Formula; Symmetry; Theory; Direction-averaged coefficient of linear thermal expansion (CLTE) at 300 K [10⁻⁶/K]
CaNi4O8; R-3m; ML-r²SCAN+U; 6.2